Machine-learning estimates, not calculations

formula, functional, remark, work of separation W_sep [J/m^2]
potassium tantalate (110)–osmium(0001) interface, ML-r2SCAN+rVV10, this method failed a lab check: a work of adhesion's change between two substrates, 1
Fm-3m Ag(111) on Im-3m Ta(111), ML-r2SCAN+rVV10, -, 2.81
Pca21 zirconia(100) on top of R-3m boron(01-12), ML-r2SCAN+rVV10, -, 2.88
Pnma nickel monosilicide (011) on top of Pnna GeAsSe(001), ML-r2SCAN+rVV10, this method failed a lab check: work of separation, 0.55
P4/mbm Hf3Si2(100) on top of P4/mmm thallium tetrafluoroaluminate (001), ML-r2SCAN+rVV10, this method failed a lab check: work of separation, 1.36
C2/m MgV2O6(10-1) on P63/mmc Sc2O2S(0001), ML-r2SCAN+rVV10, -, 1.15
P63/mmc PtSb(10-10) on top of Pm-3m VTc(111), ML-r2SCAN+rVV10, -, 3.14
Pmmn Cu3Al(100) on Pbcm CaNb2O4(011), ML-r2SCAN+rVV10, this method failed a lab check: work of separation, 1.81